Values estimated by a neural network for real and hypothetical materials

[ML-DFT (r2SCAN)] (211) ZrFe3Ni4Hg2 surface (I4/mmm): γ_surf = 1.54 J m⁻²
[ML-r2SCAN+rVV10] cubic MgAg (100)/cubic titanium carbide (100) interface, lattice match 2 (remark: this method failed a lab check): work of interfacial separation = 1.74 J m⁻²
[ML-r2SCAN with HSE06's shift] a-In7Si86As7 (at.%) (remark: a learned potential made the glass; this method failed a lab check): estimated Tauc gap energy ET = 1.19 eV
[ML-r2SCAN+rVV10] CaYInBr6 (Cmcm): estimated energy gap = 3.33 eV
[an ML model of a dielectric-dependent hybrid+SOC] SrZr0.5Ti0.5O3/K0.5Ag0.5TaO3 heterojunction on KTa0.5Sb0.5O3(001) (remark: this method failed a lab check): valence band offset Ev(SrZr0.5Ti0.5O3) − Ev(K0.5Ag0.5TaO3) = -0.33 eV
[ML-DFT (r2SCAN)] LaRuSi3 (I4mm), pair of Ru_Si and Si_Ru antisite defects, charge: 0: antisite pair formation energy (nearby sites) = 1.82 eV
[ML-hybrid DFT (HSE06)] Y2CuAuO4 (P-6m2): high-frequency dielectric constant = 4.36
[ML-DFT (r2SCAN)] (110) Sr5Y8Mn4O21 surface (I4/m): γ_surf = 1.12 J m⁻²